Machine-learning estimates, not calculations

compound; space group; system; method; remark; result
HfO2; Pca21; interstitial N next to interstitial vanadium (V, which isn't a vacancy); ML-predicted HSE; shallow levels aren't counted; (4-/3-) defect level below the bottom of the conduction band 0.22 eV
α-Al2O3; -; interstitial O atom and Li on the Al sublattice on neighbouring sites; estimated HSE06; -; fixed-charge binding energy (q = +2) 1.48 eV